Output of a DFT surrogate for real and hypothetical materials.

When the Rh(001)–cubic perovskite-type KMgF3(110) interface is calculated with ML-r2SCAN+rVV10 (remark: this method failed a lab check), the Young's contact angle is 141 deg.

We ran ML-r2SCAN+rVV10 on the Cu(001)–antifluorite-type Na2O(111) interface (remark: this method failed a lab check) and found that its Young's contact angle is 138 deg.